Surrogate-model predictions

[estimated r2SCAN+rVV10] film of Cs2TeCl6 (100) on c-BN (100): work of separation = 0.33 J/m²
[estimated r2SCAN+rVV10] film of Ca4As2O (001) on SnSe2 (0001): work of separation = 0.66 J/m²
[estimated r2SCAN+rVV10] Fm-3m KCl(100) on R-3m NaScO2(10-14): work of separation = 0.34 J/m²
[estimated r2SCAN+rVV10] R-3m Ba3P2O8(0001) on I4122 CdAs2(110): work of separation = 0.71 J/m²
[estimated r2SCAN+rVV10] film of PbZrO3 (100) on AgCuS (010): work of separation = 0.5 J/m²
[estimated r2SCAN+rVV10] Fd-3m C(111) on P63/m Sr3GaN3(0001): work of separation = 2.4 J/m²
[estimated r2SCAN+rVV10] Fm-3m LaH2(111) on P63/mmc Ti2GaN(0001): work of separation = 2.24 J/m²
[estimated r2SCAN+rVV10] Re (0001) on a Sr-terminated SrZrO3 (010) substrate (remark: this method failed a lab check: a work of adhesion's change between two substrates): work of separation = 0.99 J/m²
[estimated r2SCAN+rVV10] R-3m Sr2NI(0001) on P-3m1 CaZn2As2(0001): work of separation = 0.23 J/m²
[estimated r2SCAN+rVV10] Rh (111) on a ThO2 (110) substrate (remark: this method failed a lab check: a work of adhesion's change between two substrates): work of separation = 1.38 J/m²
[estimated r2SCAN+rVV10] Y (0001) on a BeAl2O4 (101) substrate (remark: this method failed a lab check: a work of adhesion's change between two substrates): work of separation = 2.16 J/m²
[estimated r2SCAN+rVV10] film of Cd (10-11) on PbS (110) (remark: this method failed a lab check: work of separation): work of separation = 0.71 J/m²